Estimated by a model fitted to DFT

Compound  Method  Remark  Work per unit area to separate the interface into two free surfaces [J/m²]
film of C2/c NdB₃O₆ (10-1) on Pna2₁ BiInO₃ (110)  ML-estimated r2SCAN+rVV10  -  1.1
film of F-43m BN (110) on Pnma InSbS₃ (001)  ML-estimated r2SCAN+rVV10  -  0.4
film of P-3m1 Ta₂C (01-11) on Immm Rb₂PtS₂ (011)  ML-estimated r2SCAN+rVV10  this method failed a lab check: work of separation  0.9
film of Pm-3n Mo₃Ge (111) on P2₁/m TaSe₃ (10-1)  ML-estimated r2SCAN+rVV10  -  2
I4/mcm Ta2Ni(110) on P63/mmc Mg(10-10)  ML-estimated r2SCAN+rVV10  -  2.9
film of I4/mcm W₅Si₃ (101) on C2/m TaSb₂ (10-1)  ML-estimated r2SCAN+rVV10  -  2.4
film of Pm-3m CuAu₃ (111) on I-42d SiO₂ (101)  ML-estimated r2SCAN+rVV10  this method failed a lab check: work of separation  1.8
film of Fm-3m Pt (110) on Pnnm CaBr₂ (110)  ML-estimated r2SCAN+rVV10  this method failed a lab check: work of separation  0.9